These calculated values have been blurred a little, so none is exact

approximate HSE06 gives the hydrogen–carbon complex ($\mathrm{H_{i}}$–$\mathrm{C_{O}}$) in HZO (space group Pc) (an ordered alloy) an ε(+/-) − E$_{v}$ of 3.21 eV.